According to ML-DFT (r2SCAN), amorphous Fe0.64Al0.17Si0.07B0.12 (remark: a learned potential made the glass) has an energy of formation from the elements of -0.05 eV/atom.

According to ML-r²SCAN+rVV10, amorphous Ge86Na14 oxide (remark: a learned potential made the glass) has an energy of formation from the elements of -1.75 eV/atom.

According to ML-r²SCAN+rVV10, amorphous Si76Al14Ge10 oxide (remark: a learned potential made the glass) has an energy of formation from the elements of -2.85 eV/atom.

According to ML-r²SCAN+rVV10, amorphous Ga0.5In0.23Sn0.16Zn0.11O1.525 (remark: a learned potential made the glass) has an energy of formation from the elements of -1.87 eV/atom.

At the ML-r²SCAN+rVV10 level, amorphous Al0.54Si0.26B0.2O1.63 (remark: a learned potential made the glass) shows an energy of formation from the elements of -2.98 eV/atom.

According to ML-DFT (r2SCAN), amorphous Nb–N (75 at.% Nb and 25 at.% N) (remark: a learned potential made the glass) has an energy of formation from the elements of -0.49 eV/atom.

According to ML-r²SCAN+rVV10, amorphous Ta36La30Zr20Al14 oxide (remark: a learned potential made the glass) has an energy of formation from the elements of -3.45 eV/atom.

At the ML-DFT (r2SCAN) level, amorphous W41B42Sc17 (remark: a learned potential made the glass) shows an energy of formation from the elements of -0.13 eV/atom.

According to ML-r²SCAN+rVV10, amorphous Y49Zr28Al23 oxide (remark: a learned potential made the glass) has an energy of formation from the elements of -3.67 eV/atom.

According to ML-r²SCAN+rVV10, amorphous Si-H-N (26 at.% H and 18 at.% N, balance Si, 2.491 g/cm3) (remark: a learned potential made the glass) has an energy of formation from the elements of -0.14 eV/atom.

At the ML-r²SCAN+rVV10 level, amorphous B0.61Na0.2Si0.14Al0.05O1.37 (remark: a learned potential made the glass) shows an energy of formation from the elements of -2.61 eV/atom.

At the ML-DFT (r2SCAN) level, amorphous Fe0.4Co0.11B0.49 (remark: a learned potential made the glass) shows an energy of formation from the elements of -0.02 eV/atom.

At the ML-r²SCAN+rVV10 level, amorphous Ir75Ga25 oxide (remark: a learned potential made the glass) shows an energy of formation from the elements of -1.46 eV/atom.

According to ML-DFT (r2SCAN), amorphous Mo70Hf18Cr12 (remark: a learned potential made the glass) has an energy of formation from the elements of 0.29 eV/atom.

According to ML-r²SCAN+rVV10, amorphous Sn0.21S0.79 (remark: a learned potential made the glass) has an energy of formation from the elements of -0.15 eV/atom.

According to ML-r²SCAN+rVV10, amorphous HfMgZrSiOxNy (Hf:Mg:Zr:Si = 53:23:16:8, O:N = 51:49) (remark: a learned potential made the glass) has an energy of formation from the elements of -2.51 eV/atom.

At the ML-r²SCAN+rVV10 level, amorphous B72N15Ti13 oxide (remark: a learned potential made the glass) shows an energy of formation from the elements of -2.48 eV/atom.

According to ML-r²SCAN+rVV10, amorphous Zn0.4Si0.4Ta0.2O1.7 (remark: a learned potential made the glass) has an energy of formation from the elements of -2.55 eV/atom.

According to ML-r²SCAN+rVV10, amorphous Hf50Al28Si22 oxynitride with 41% N (remark: a learned potential made the glass) has an energy of formation from the elements of -2.57 eV/atom.

At the ML-r²SCAN+rVV10 level, amorphous Al0.07Sb0.29Se0.61S0.03 (remark: a learned potential made the glass) shows an energy of formation from the elements of -0.26 eV/atom.

According to ML-DFT (r2SCAN), amorphous Fe0.8Ta0.08B0.12 (remark: a learned potential made the glass) has an energy of formation from the elements of 0.08 eV/atom.

According to ML-r²SCAN+rVV10, amorphous In57Si20W12Mo11 oxide (remark: a learned potential made the glass) has an energy of formation from the elements of -2.18 eV/atom.

At the ML-r²SCAN+rVV10 level, amorphous Lu30Ta70 (remark: a learned potential made the glass) shows an energy of formation from the elements of 0.22 eV/atom.

According to ML-r²SCAN+rVV10, amorphous Si–O (80 at.% Si and 20 at.% O, 1.651 g/cm3) (remark: a learned potential made the glass) has an energy of formation from the elements of -0.33 eV/atom.